Wherever a method is named below, the value is a machine-learned estimate of what it would give, not a calculation or measurement. Some random noise has been added.

Turning to a single beryllium atom replacing Si at the interface between a-Ga₀.₇La₀.₃O₁.₅ and Si (001) (remark: an idealized interface; a learned potential made the glass), the ML-DFT (r2SCAN) interfacial segregation energy (energy at the preferred interface site, taking the semiconductor interior as zero) amounts to -0.94 eV.
When the Hf_i defect at the buried interface of RhGe-covered SiGe (110) (remark: an idealized interface) is treated with ML-DFT (r2SCAN), the interfacial segregation energy is -3.5 eV.
For one zinc atom in place of a host Si atom in the interfacial region of HfGe₂/Si (110) (remark: an idealized interface), the bulk-to-interface segregation energy expected from ML-DFT (r2SCAN) is -1.98 eV.
For the bulk-to-interface segregation energy of a substitutional germanium atom at the Si (110) face beneath a layer of ErSb (remark: an idealized interface), ML-DFT (r2SCAN) yields -0.01 eV.
This section concerns chlorine at an interstitial site in the interfacial region of NbGe₂/Si (110) (remark: an idealized interface), whose segregation energy (energy change on moving the dopant from inside the semiconductor to its most stable interface site) in ML-DFT (r2SCAN) is -3.5 eV.
Result for the Pd/Si (111) interface with substitutional antimony (remark: an idealized interface), ML-DFT (r2SCAN) level, best-site segregation energy: -0.7 eV.
With ML-DFT (r2SCAN), the bulk-to-interface transfer energy (dopant energy at the best interface site minus that in the semiconductor) for tin substituting for Ge at the interface between Rh₂Ge and Ge (111) (remark: an idealized interface) is about -0.2 eV.
